Estimates from a network trained on simulations.

formula & space group & case & method & remark & result \\
\hline
B$_{2}$SbAs & P$\bar{4}$m2, No. 115 & B$_{\mathrm{i}}$ migration, ion charge: 3, path: the easiest & ML-r2SCAN+rVV10 on a learned potential's paths & - & migration barrier 0.62 eV \\
TaTi2Ir12W & P3c1 & - & ML-r²SCAN & - & estimated band gap 0.00 eV \\
HfPdGe$_{2}$O$_{7}$ & C2, No. 5 & - & ML-r²SCAN & - & hole mass 5.2 m_e \\
BeZn$_{15}$ & P$\bar{6}$m2, No. 187 & (10$\bar{1}$0) face & ML-r2SCAN+rVV10 & - & surface energy 0.96 J/m² \\
Ce2Zr3O15 & P4/ncc & - & ML-r²SCAN & - & bulk modulus 107 GPa \\
SbSr–ZrO$_{2}$ interface & - & - & ML-r²SCAN & a learned potential made the glass; this method failed a lab check & effective work function 3.65 eV \\
Ba$_{3}$Ga$_{3}$Ti$_{2}$NbO$_{14}$ & P321, No. 150 & F$_{\mathrm{O}}$ & ML-r2SCAN with HSE06 band edges & further charges may be stable & transition level above valence band (+1/0) 4.12 eV \\
film of ZrRh$_{3}$ on Si (110) & - & - & ML-r²SCAN & - & interface energy -1.24 J/m² \\
Y on AlGaAs2(110) & - & - & ML-r²SCAN & - & interface energy -2.97 J/m² \\
ZrNiRhSi$_{2}$ & I$\bar{4}$m2, No. 119 & - & ML-r²SCAN & - & plasma frequency 4.25 eV \\
VSbP & Pmma, No. 51 & - & ML-r2SCAN+rVV10 & - & plasma frequency 2.48 eV \\
amorphous SiO2/HfO2 with an oxide layer of 75% Ga and 25% Eu & - & - & ML-r²SCAN & a learned potential made the glass; this method failed a lab check; the HfO2 is largely crystalline & threshold shift -0.046 V \\
Zr$_{4}$CuP & P4/mcc, No. 124 & neutral V$_{\mathrm{Cu}}$, Cu-rich growth conditions & ML-r²SCAN & - & formation energy 1.35 eV \\
Ba$_{3}$Sr$_{3}$Bi$_{3}$O$_{2}$ & P4/mmm, No. 123 & - & ML-r2SCAN+rVV10 & - & estimated band gap 0.00 eV \\
MnLu$_{2}$O$_{5}$ & I$\bar{4}$m2, No. 119 & - & ML-r2SCAN+U & - & bulk modulus 170 GPa \\
Fe(BrO$_{3}$)$_{3}$ & P6$_{3}$, No. 173 & (11$\bar{2}$0) face, from the bulk band edges & ML-r²SCAN & - & ionization potential 8.56 eV \\